Formula & Method & γ_int [J/m2] \\
\hline
scandium monosilicide/gallium antimonide (001) & ML-r²SCAN & 0.3 \\
hafnium/aluminum nitride (0001) & ML-r²SCAN & 0.0 \\
manganese monosilicide/Cd2SeTe(110) & ML-r²SCAN & 2.1 \\
titanium hydride/4H-SiC(0001) & ML-r²SCAN & 1.0 \\
C49-TiSi2/aluminum nitride (000-1) & ML-r²SCAN & 2.1 \\
LaGa2/c-BN(001) & ML-r²SCAN & 3.7 \\
vanadium dihydride/aluminum nitride (0001) & ML-r²SCAN & 1.5 \\
indium bismuthide/InGaAs2(001) & ML-r²SCAN & 0.4 \\
titanium silicon carbide/Ga2AsSb(001) & ML-r²SCAN & -0.7 \\
YCu5 on c-BN(110) & ML-r²SCAN & 3.2 \\
scandium arsenide/4H-SiC(000-1) & ML-r²SCAN & 2.1 \\
Hf4CuSi4/beryllium telluride (110) & ML-r²SCAN & 0.9 \\
HfZn2/AlGaN2(10-10) & ML-r²SCAN & -0.1 \\
Nb6C5/silicon(111) & ML-r²SCAN & 1.1 \\
Ta on InP(001) & ML-r²SCAN & -0.5 \\
erbium bismuthide/indium phosphide (001) & ML-r²SCAN & -0.3 \\